Surrogate-model predictions

{"formula": "V(110) bonded to NiSi2(111)", "xc": "ML-estimated r2SCAN+rVV10", "remark": "this method has passed no lab check, and failed one on pairs that react", "work of separation (WoS) [J m-2]": 4.03}
{"formula": "Mg(0001) bonded to MoB2(01−12)", "xc": "ML-estimated r2SCAN+rVV10", "remark": "this method has passed no lab check, and failed one on pairs that react", "work of separation (WoS) [J m-2]": 2.6}
{"formula": "I-42m V3S(101) on P6/mmm MgB2(0001)", "xc": "ML-estimated r2SCAN+rVV10", "work of interfacial separation [J m-2]": 5.58}
{"formula": "I4/mcm Ba3SiO5(001) on R-3m RbHoO2(10-14)", "xc": "ML-estimated r2SCAN+rVV10", "work of interfacial separation [J m-2]": 0.95}